Estimated by a model fitted to DFT

Formula; Case; Functional; Remark; Result
CdTe; O_i–Na_Cd complex; ML-estimated hybrid DFT (HSE06); -; pairing energy (Na_Cd^{1-} + O_i^{0} → (Na_Cd–O_i)^{1-}, positive means attraction) 0.31 eV
corundum (Al2O3); Mn_i–Be_i complex; ML-estimated hybrid DFT (HSE06); shallow levels aren't counted; charge-state transition level (1+/0) referenced to the VBM 6.16 eV